Neural-network predictions for possibly hypothetical materials (not first-principles results)

Crystal  Method  Valence offset (film less substrate) [eV]
hexagonal MoSe₂ (0001)/cubic AlSb (110) interface  ML-r2SCAN+rVV10 with HSE06 band edges  -0.28